Rough figures, taken from calculations and perturbed at random

approximate HSE06 run on alpha-Al2O3 (R-3c), La_Al substitution paired with Mg replacing an Al atom (remark: the host may rearrange around La_Al–Mg_Al(+1)) finished: binding energy (positive if they attract) (La_Al(+1) + Mg_Al(0) → La_Al–Mg_Al(+1)) = 0.56 eV
approximate HSE06 run on wurtzite GaN, one Ge atom in place of a host Ga atom and the Li-on-Ga substitution on neighbouring sites finished: binding energy with pair and constituents neutral = 3.08 eV
approximate HSE06 run on low quartz (SiO2), nearest-neighbour pair of one B atom in place of a host Si atom and one K atom in an interstitial position finished: transition level above valence band (+1/0) = 1.44 eV
approximate HSE06 run on bixbyite Y2O3, vacancy of O next to a vacancy of Y finished: transition level above valence band (-2/-3) = 5.53 eV
approximate r2SCAN run on 4H-SiC, S_Si + V_Si complex in the -2 charge state finished: hopping barrier for long-range diffusion (within the (0 0 1) plane) = 3.89 eV
approximate HSE06 run on germanium, P substituting for Ge beside C on the Ge site finished: binding energy of the 0 complex = -0.31 eV
approximate HSE06 run on 2H-WSe2, empty Se lattice site and a vacant W site on neighbouring sites (remark: a lower state of v_Se–v_W(-1) may be missing) finished: binding energy (attraction positive) for v_Se(0) + v_W(-1) → v_Se–v_W(-1) = 2.4 eV
approximate r2SCAN run on ZrN (Fm-3m), interstitial hydrogen diffusion, rock-salt finished: migration energy (in all three dimensions) = 1.43 eV
approximate HSE06 run on YOF (R-3m), Mg_Y + V_Y complex [-4], rhombohedral (remark: 1 of the search's elastic bands or relaxations gave no result, which could hide a lower path; The guest and the vacancy have formal charges of one sign, so they may repel, and be kept together only by the definition) finished: kinetic barrier to long-range diffusion (within the (0 0 1) plane) = 2.81 eV
approximate HSE06 run on wurtzite AlN, complex of silicon at an aluminum site and a nitrogen interstitial finished: depth of the +1/0 level below the CBM = 3.6 eV
approximate HSE06 run on 2H-MoS2 (P63/mmc), single Mo vacancy immediately neighbouring the Re_Mo substitutional defect (remark: Re_Mo–v_Mo(-3) may not be converged; at or just beyond a band edge in HSE06) finished: location of ε(-2/-3) above the valence band edge = 1.89 eV
approximate HSE06 run on zinc-blende ZnS (F-43m), V_Zn defect with the Na-on-Zn substitution as its nearest neighbour (remark: Na_Zn–v_Zn can rearrange into a lower defect) finished: -1/-3 thermodynamic level below the CBM = 1.27 eV